A fitted model's guesses for known or invented materials (not calculations).

crystal, symmetry, theory, sunlight absorbed by an opaque piece [%]
Al4Ni3Ga16, P4/mmm, ML-r²SCAN, 24.6
YAc3Ba3Te8, R-3m, ML-r2SCAN+rVV10, 76.6
Zr3NiTe8Pd3Se4, Cmm2, ML-r2SCAN+rVV10, 57.7
Ni2FeGa6Sr3, P-43m, ML-r²SCAN, 43.4
InAu2Tm, P-31c, ML-r²SCAN, 31.8
Rh9Ga4CrTi2, P-6m2, ML-r²SCAN, 41.5
SnRh2Sb, P2_1/m, ML-r²SCAN, 46.9
GaZrHfTe4, Pm, ML-r2SCAN+rVV10, 60.8